Rough figures, taken from calculations and perturbed at random.

Within the approximate r²SCAN approximation, the migration barrier in all three dimensions for Cu migration by the interstitial mechanism in LaAlO3 (R-3c, rhombohedral, charge +1) takes the value 1.08 eV.
The approximate r²SCAN number for the migration barrier in all three dimensions of N migration by the vacancy mechanism in Si (Fd-3m, diamond-cubic, on Si's site, paired with a vacancy of Si, charge -1, unpaired electrons: 2) is about 3.5 eV.
In this work, the migration energy barrier along the [0 0 1] direction for Ru(i) diffusion in N2 O1 Si2 (Cmc21, #36, orthorhombic, charge state +1, unpaired electrons: 3) at the approximate r²SCAN level is about 0.25 eV.
We consider Hf(i) diffusion in Se1 Zn1 (F-43m, #216, zinc-blende, charge state +2), for which the approximate HSE06 migration barrier in all three dimensions is 0.86 eV.
For a system consisting of La(i) diffusion in Cu2 O1 (Pn-3m, #224, cuprite, charge state +3) (remark: The lowest form's or the saddle's largest moves, in the smaller cell and then in HSE06, add up to over 0.8 Å, so HSE06's value is less sure), the approximate HSE06 migration barrier in all three dimensions is 0.54 eV.
For the migration energy in the (0 0 1) plane of Ru(i) diffusion in C1 Si1 (P63mc, #186, 4H, charge state +2), approximate r²SCAN yields about 2.93 eV.
For In(i) diffusion in Te1 Zn1 (F-43m, #216, zinc-blende, charge state +1) (remark: The lowest form's or the saddle's largest moves, in the smaller cell and then in HSE06, add up to over 0.8 Å, so HSE06's value is less sure), approximate r²SCAN gives the migration barrier in all three dimensions as 0.93 eV.
Q: What is the approximate r²SCAN migration barrier in all three dimensions for Ga(i) diffusion in O3 Sr1 Ti1 (I4/mcm, #140, tetragonal, charge state +3)? A: about 0.44 eV.
The approximate r²SCAN result for the migration energy barrier along the [0 1 0] direction of Ge migration by the interstitial mechanism in YF3 (Pnma, orthorhombic, charge +4) is 1.8 eV.
When N(i) diffusion in Be1 O1 (P63mc, #186, wurtzite, charge state -3) is treated with approximate HSE06, the migration barrier in all three dimensions is 3.2 eV.
With exchange and correlation described by approximate r²SCAN, the migration barrier in all three dimensions for Ta migration by the interstitial mechanism in SiC (F-43m, 3C, charge +4, unpaired electrons: 1) is about 2.0 eV.
Here the migration energy barrier along the [0 0 1] direction for Ta(i) diffusion in Al2 O3 (R-3c, #167, corundum, charge state +5) (remark: 1 of the search's elastic bands or relaxations gave no result, which could hide a lower path; In r2SCAN a form with the displaced host atom further from the guest, or the host further rearranged, lies up to 0.3 eV below the lowest compact form) is given by approximate HSE06 as about 5.17 eV.
Here the migration barrier in all three dimensions for Ar migration by the interstitial mechanism in In2O3 (Ia-3, bixbyite, charge 0) is given by approximate HSE06 as 2.34 eV.
Density functional theory with approximate r²SCAN puts the migration barrier in all three dimensions for B migration by the vacancy mechanism in Si (Fd-3m, diamond-cubic, on Si's site, paired with a vacancy of Si, charge -1, unpaired electrons: 2) at about 1.95 eV.
When Sb(i) diffusion in ordered Hf0.5Zr0.5O2 (Pc, #7, ordered ferroelectric, charge state -1) (remark: In r2SCAN a form with the displaced host atom further from the guest, or the host further rearranged, lies up to 0.4 eV below the lowest compact form) is treated with approximate r²SCAN, the migration energy barrier along the [0 0 1] direction is 1.56 eV.
Question: For Pt(i) diffusion in Cd1 Te1 (F-43m, #216, zinc-blende, charge state 0), what is the migration barrier in all three dimensions in approximate r²SCAN? Answer: about 0.3 eV.
